{"formula": "interface of Cd0.6875Hg0.3125S with In0.5625Al0.1875Ga0.25As on a (110) InP substrate", "xc": "ML-HSE06 + spin-orbit coupling", "remark": "this method failed a lab check", "barrier height for electrons going from the first layer to the second layer [eV]": 0.41}